## Zr-Rh compound Zr₂Rh₃ in Pbam, orthorhombic
ML-r2SCAN results
modulus of rigidity (G): 49 GPa

## Tm-Rh-Ni compound Tm₅Rh₄Ni₁₀ in Cm, monoclinic
ML-r2SCAN results
modulus of rigidity (G): 58 GPa

## Gd-Ru-Cd compound Gd₄RuCd in F4̄3m, cubic
ML-r2SCAN results
modulus of rigidity (G): 25 GPa

## Mg₃O(OH)₄ in Cmce, orthorhombic
ML-r²SCAN+rVV10 results
modulus of rigidity (G): 47 GPa

## C₆H₆SnN₂O₄ in C2/c, monoclinic
ML-r²SCAN+rVV10 results
modulus of rigidity (G): 9 GPa

## cesium americium fluoride (Cs₂AmF₆) in P3̄m1, trigonal
ML-r2SCAN results
modulus of rigidity (G): 13 GPa

## palladium indium oxide (PdInO₄) in I4₁md, tetragonal
ML-r2SCAN results
modulus of rigidity (G): 59 GPa

## Zr-Fe-Ni-Au compound Zr₆FeNi₂Au₂ in R3m, rhombohedral
ML-r2SCAN results
modulus of rigidity (G): 36 GPa

## Ni4Sb3Te2 in R-3m
ML-r2SCAN results
modulus of rigidity (G): 21 GPa

## In-Ga-Sn compound InGa₆Sn₂ in C2/m, monoclinic
ML-r2SCAN results
modulus of rigidity (G): 12 GPa

## HfTiSiC₂ in P3̄1m, trigonal
ML-PBEsol results
modulus of rigidity (G): 129 GPa

## La2Mg3Sn5Ir4Rh6 in P-3m1
ML-r2SCAN results
modulus of rigidity (G): 64 GPa